{"compound": "ZnSb (zinc monoantimonide)", "space_group": "P63/mmc, #194", "system": "(0001)-oriented surface", "method": "ML-r²SCAN", "electron work function [eV]": 4.70}
{"compound": "P21/m MoTe2(001) on F-43m ZnS(110)", "method": "ML-r2SCAN+rVV10 with HSE06 band edges", "remark": "this method failed a lab check", "n-type barrier height [eV]": 1.52}